Calculated results with some random noise added

crystal	space group	case	method	remark	result
monoclinic hafnium dioxide	P2$_{1}$/c	Si on the Hf site adjacent to Al on the Hf site	approximate HSE06	-	complex binding energy (energy cost of separating the pair) for $\mathrm{Al_{Hf}}^{0}$ + $\mathrm{Si_{Hf}}^{0}$ ⇌ ($\mathrm{Al_{Hf}}$–$\mathrm{Si_{Hf}}$)$^{0}$ 0.98 eV
wurtzite gallium(III) nitride	P6$_{3}$mc	Ga monovacancy adjacent to As on the N site	approximate HSE06	As_N–v_Ga can rearrange into a lower defect	complex binding energy (energy cost of separating the pair) for $\mathrm{As_{N}}^{0}$ + $\mathrm{V_{Ga}}^{1-}$ ⇌ ($\mathrm{As_{N}}$–$\mathrm{V_{Ga}}$)$^{1-}$ 3.43 eV